Estimated by a model fitted to DFT

With ML-r²SCAN+rVV10, we obtain for a L12 ScRh$_{3}$(100)/cubic LaRh$_{2}$(111) junction an ideal work of separation (W$_{sep}$) of 3.39 J/m².
Calculations on a cubic TaN(100)/cubic Pd$_{16}$S$_{7}$(110) junction with ML-r²SCAN+rVV10 yield an ideal work of separation (W$_{sep}$) of 2.53 J/m².
Calculations on P6/mmm AlB2(0001) on Fm-3m Na2Te(111) with ML-r²SCAN+rVV10 (remark: this method failed a lab check: work of separation) yield an ideal work of separation (W$_{sep}$) of 0.43 J/m².
With ML-r²SCAN+rVV10, we obtain for a TaN(10$\bar{1}$1) (P$\bar{6}$m2)/cubic MgAl$_{2}$O$_{4}$(110) junction (remark: this method failed a lab check: work of separation) an ideal work of separation (W$_{sep}$) of 2.68 J/m².